Estimated by a model fitted to DFT

α-Al2O3, C_Al–Fe_i pair by estimated HSE06 (remark: shallow levels aren't counted) → (+2/+3) defect level above the top of the valence band 2.89 eV